Output of a DFT surrogate for known or invented materials (not simulated directly)

PdNiIn6 in P4/mmm | ML-r²SCAN | ħω_p 6.5 eV
Se₄₂Te₃₁As₁₈Ge₉ glass | an ML model of a learned potential | density (d) 4.7 g/cm^3
interface of β-(Al₀.₇₅Ga₀.₂₅)₂O₃ with β-(Al₀.₆₂₅Ga₀.₃₇₅)₂O₃ on β-Ga₂O₃(2̄01) | an ML model of a dielectric-dependent hybrid with spin–orbit coupling (remark: this method failed a lab check) | E_v(first layer) - E_v(second layer) -0.1 eV
AlAs3O9 in Cc, Cr on Al's site | ML-DD-RSH-CAM (remark: further charges may be stable) | (+1/0) thermodynamic transition level above the valence band edge 2.1 eV
tetragonal MoO₂ (001) deposited on orthorhombic NdScO₃ (101) | ML-r²SCAN+rVV10 (remark: this method failed a lab check) | interfacial work of separation 2.3 J m-2
LaPd8P2 in C2/m | ML-r²SCAN | predicted E_g 0.0 eV
amorphous W76Si24 | ML-r²SCAN (remark: a learned potential made the glass; the modulus is about 15% above a fully relaxed glass's) | modulus of elasticity in tension 234 GPa
cubic Fe₂TiIn in Fm3̄m, (100)-oriented surface | ML-r²SCAN | E_surf 1.5 J m-2
SiO₂-Y₂O₃-Al₂O₃ glass (molar ratio 52.9:25:22.1) | ML-r²SCAN+rVV10 (remark: a learned potential made the glass) | mass per unit volume 3.6 g/cm^3
monoclinic Bi₇O₅Cl₁₁ in C2, Vac_Bi⁰, Bi-rich conditions | ML-r²SCAN | formation energy E_f 5.3 eV
PtIn6Ge2O9 in Fm-3m, B on O's site | ML-r²SCAN with HSE06 band edges (remark: further charges may be stable) | (+1/0) thermodynamic transition level above the valence band edge 1.5 eV
Pd5AuBi in P4/mmm | ML-r²SCAN | shear modulus G 39 GPa